| Crystal | Theory | Remark | Conduction-band offset (second layer minus the first layer) [eV] |
|---|---|---|---|
| In0.9375Ga0.0625As0.9375Sb0.0625/InP0.5Sb0.5 on AlSb(110) | ML-HSE06 + spin-orbit coupling | this method failed a lab check | 0.6 |
| In0.375Al0.625P–Ge heterointerface grown on GaAs(001) | ML-HSE06 + spin-orbit coupling | this method failed a lab check | 0.0 |
| In0.375Al0.25Ga0.375As0.1875Sb0.8125/In0.0625Ga0.9375As0.3125Sb0.6875 on GaSb(001) | ML-HSE06 + spin-orbit coupling | this method failed a lab check | -0.3 |
| CdSe0.25Te0.75–MgSe0.75Te0.25 heterointerface grown on CdTe(001) | ML-HSE06 + spin-orbit coupling | this method failed a lab check | 0.8 |
| In0.9375Al0.0625As0.5625P0.4375–InAs0.875P0.125 heterointerface grown on GaAs(001) | ML-HSE06 + spin-orbit coupling | this method failed a lab check | -0.2 |
| Si0.5Ge0.5/Si0.375Ge0.625 on Si(001) | ML-HSE06 + spin-orbit coupling | this method failed a lab check | 0.1 |
| In0.8125Ga0.1875As–MgS0.1875Se0.8125 heterointerface grown on Al0.25Ga0.75P(110) | ML-HSE06 + spin-orbit coupling | this method failed a lab check | 0.7 |
| In0.125Ga0.875As–Al0.25Ga0.75As heterointerface grown on GaAs(001) | ML-HSE06 + spin-orbit coupling | this method failed a lab check | 0.3 |